Note: every value here is a machine-learned estimate of the named method's result; none was calculated or measured. Some random noise has been added.

Density functional theory with ML-predicted r²SCAN puts the bulk-to-interface transfer energy (dopant energy at the best interface site minus that in the semiconductor) for a substitutional As atom at the buried interface of Ni2Si-covered SiGe (110) (remark: an idealized interface) at -0.6 eV.
Density functional theory with ML-predicted r²SCAN puts the interfacial segregation energy for the Ta_i defect at the junction of Ru and Ge (100) (remark: an idealized interface) at about -2.5 eV.
This section concerns one Al atom in an interstitial position at the interface that Si (111) forms with TaRu (remark: an idealized interface), whose best-site segregation energy in ML-predicted r²SCAN is about -2.33 eV.
Going by ML-predicted r²SCAN, the energy of segregation (dopant at the optimal interface site minus dopant in the semiconductor) for the B_Ge substitutional defect at the interface of Mo3Ge (A15) on Ge (110) (remark: an idealized interface) should be -0.30 eV.
Q: What is the ML-predicted r²SCAN bulk-to-interface segregation energy for interstitial Pt at the boundary between Si (111) and a film of Nb3Ge (remark: an idealized interface)? A: -2.1 eV.
Next is the Hf interstitial in the interfacial region of Ni4B3/Si (100) (remark: an idealized interface), where ML-predicted r²SCAN puts the interface segregation energy (referenced to the dopant inside the semiconductor, negative if the best interface site attracts it) at -3.1 eV.
Note that the ML-predicted r²SCAN interface segregation energy for substitutional Al on the Ge site placed at the Nb-on-Ge (111) interface (remark: an idealized interface) is -0.3 eV.
The predicted segregation energy per dopant atom for P on a host lattice site at the boundary between Ge (100) and a film of a-La2O3 (remark: an idealized interface; a learned potential made the glass), using ML-predicted r²SCAN, is -1.9 eV.
In ML-predicted r²SCAN, the segregation energy (dopant energy at the best interface site minus that inside the semiconductor) associated with substitutional Al on the Si site at the interface of Si (111) with an overlayer of Nb3Ge (remark: an idealized interface) is -1.5 eV.
The ML-predicted r²SCAN data give the best-site segregation energy (interface minus semiconductor interior) for ErSi (CrB type) on Si (110) with an extra Hf atom between lattice sites at the interface (remark: an idealized interface) as -1.2 eV.
Checked the ML-predicted r²SCAN best-site segregation energy for a single Pt interstitial at the a-Al2Ti2O7/Si (100) interface (remark: an idealized interface; a learned potential made the glass) and got about -0.8 eV.
For reference, the ML-predicted r²SCAN best-site segregation energy (interface minus semiconductor interior) for a substitutional Zn atom at the buried interface of Nb3Sn-covered Si (100) (remark: an idealized interface) is -1.88 eV.
If ML-predicted r²SCAN is used for one Au atom in an interstitial position at the buried interface of HfGe-covered Si (100) (remark: an idealized interface), the resulting dopant segregation energy (best interface site relative to the semiconductor interior, negative if the interface is preferred) is -2.5 eV.
